1. BiOCl monolayer in contact with Ir(100): ML-r²SCAN+rVV10 Wad (unrelaxed) 0.69 J/m^2
2. GaTe monolayer in contact with In(101): ML-r²SCAN+rVV10 Wad (unrelaxed) 0.34 J/m^2
3. GaSe monolayer in contact with NbS2: ML-r²SCAN+rVV10 Wad (unrelaxed) 0.27 J/m^2
4. GaSe monolayer in contact with Ir(100): ML-r²SCAN+rVV10 Wad (unrelaxed) 1.24 J/m^2
5. GeS monolayer in contact with Ga(010): ML-r²SCAN+rVV10 Wad (unrelaxed) 1.12 J/m^2
6. Sb2Te3 monolayer in contact with NiSi2(111): ML-r²SCAN+rVV10 Wad (unrelaxed) 0.59 J/m^2
7. MoSi2N4 monolayer in contact with RuO2(110): ML-r²SCAN+rVV10 Wad (unrelaxed) 0.39 J/m^2
8. MoTe2 monolayer in contact with IrTe2: ML-r²SCAN+rVV10 Wad (unrelaxed) 0.35 J/m^2
9. monolayer BiOI on Pt(110): ML-r²SCAN+rVV10 Wad (unrelaxed) 0.95 J/m^2
10. ZrS2 monolayer in contact with TiS2: ML-r²SCAN+rVV10 Wad (unrelaxed) 0.25 J/m^2
11. MoSSe monolayer (S side down) in contact with VTe2: ML-r²SCAN+rVV10 Wad (unrelaxed) 0.30 J/m^2
12. monolayer GaTe on MoSi2(110): ML-r²SCAN+rVV10 Wad (unrelaxed) 0.81 J/m^2
13. InSe monolayer in contact with As(0001): ML-r²SCAN+rVV10 Wad (unrelaxed) 0.23 J/m^2
14. monolayer MoSSe (S side down) on Fe(110): ML-r²SCAN+rVV10 Wad (unrelaxed) 1.65 J/m^2
15. GeSe monolayer in contact with Cu(100): ML-r²SCAN+rVV10 Wad (unrelaxed) 1.34 J/m^2
16. SnSe2 monolayer in contact with Ti3C2Cl2: ML-r²SCAN+rVV10 Wad (unrelaxed) 0.23 J/m^2
17. monolayer ZrSe3 on graphite: ML-r²SCAN+rVV10 Wad (unrelaxed) 0.30 J/m^2
18. PtSe2 monolayer in contact with RuAl(110): ML-r²SCAN+rVV10 Wad (unrelaxed) 1.81 J/m^2
19. Sb2Te3 monolayer in contact with 1T-TaSe2: ML-r²SCAN+rVV10 Wad (unrelaxed) 0.29 J/m^2
20. MoSe2 monolayer in contact with In(001): ML-r²SCAN+rVV10 Wad (unrelaxed) 0.41 J/m^2
21. TiS3 monolayer in contact with WSi2(110): ML-r²SCAN+rVV10 Wad (unrelaxed) 1.90 J/m^2
22. TiS3 monolayer in contact with TiTe2: ML-r²SCAN+rVV10 Wad (unrelaxed) 0.29 J/m^2
23. WSe2 monolayer in contact with Mo(111): ML-r²SCAN+rVV10 Wad (unrelaxed) 1.30 J/m^2
24. monolayer SnS2 on TaS2: ML-r²SCAN+rVV10 Wad (unrelaxed) 0.24 J/m^2